# Properties predicted by machine learning for materials that may not exist (not calculations)

[an ML model of a dielectric-dependent hybrid with spin–orbit coupling] Ba0.5Sr0.5ZrO3/YGaO3 on NdGaO3(001) (remark: this method failed a lab check): electron barrier from the first layer into the second layer = 0.74 eV
[an ML model of a dielectric-dependent hybrid with spin–orbit coupling] CaTiO3–Y0.5Bi0.5Sc0.25In0.75O3 heterointerface on PrScO3(001) (remark: this method failed a lab check): electron barrier from the first layer into the second layer = 1.31 eV